Estimated by a model fitted to DFT

When the nearest-neighbour pair of Cl occupying one C site and S substituting for Si in 3C-SiC is calculated with ML-HSE06, the stabilization energy of the pair in Cl_C(+1) + S_Si(0) + e⁻ → Cl_C–S_Si(0) is 2.05 eV.
When the P_O-P_Si complex in α-quartz SiO2 is calculated with ML-predicted HSE06, the Fermi-level-dependent binding energy at the valence band's top is -0.89 eV.
We ran ML-estimated HSE06 on Re on Hf's site next to Te on O's site in HfO2 (Pca21) and found that its binding energy (positive if they attract) (Re_Hf(+1) + Te_O(0) → Re_Hf–Te_O(+1)) is 0.9 eV.
When the nearest-neighbour pair of Sb at a site normally held by Ga and the Al_Ga substitutional defect in alpha-GaN is calculated with estimated HSE06, the binding energy (positive if they attract) (between neutral defects) is -0.02 eV.
We ran ML-predicted HSE06 on the Li_Al-N_i complex in θ-Al2O3 (C2/m) and found that its stabilization energy of the pair in Li_Al(-2) + N_i(0) → Li_Al–N_i(-2) is 0.38 eV.
When the Li_i defect paired with one Na atom in an interstitial position at nearest-neighbour distance in Si-I is calculated with estimated HSE06, the binding energy at E_F = the conduction band's bottom is 0 eV.
When Ca substituting for Zr in the first coordination shell of a single In atom replacing Zr in monoclinic ZrO2 is calculated with estimated HSE06, the binding energy for all-neutral constituents is 0.82 eV.
When the Hf vacancy beside As in place of one Zr atom in Hf0.5Zr0.5O2 in hafnia's polar orthorhombic form, with Hf and Zr in alternate (001) planes is calculated with ML-estimated HSE06, the binding energy of the 0 complex is 0.76 eV.